At the ML-DFT (r2SCAN) level, a (2 1 0)-oriented surface of MgNbNi$_{4}$ intermetallic in F$\bar{4}$3m shows a work function of 4.30 eV. At the ML-DFT (r2SCAN) level, a (11$\bar{2}$2)-oriented surface of BaCoNiIr$_{3}$ intermetallic in P$\bar{6}$m2 shows a work function of 3.62 eV. According to ML-DFT (r2SCAN), a (1 1 2)-oriented surface of CaCuMg$_{4}$ intermetallic in Cmcm has a work function of 3.49 eV. At the ML-DFT (r2SCAN) level, a (0 1 0)-oriented surface of InRu$_{2}$P (indium ruthenium phosphide) in Cmcm shows a work function of 4.18 eV.